SrIr2Ag2 (Cmcm) by ML-r2SCAN → density 11.0 g/cm³
Ta<sub>17</sub>SbN<sub>30</sub> (Amm2) by ML-r2SCAN → zero point energy 73.3 meV/atom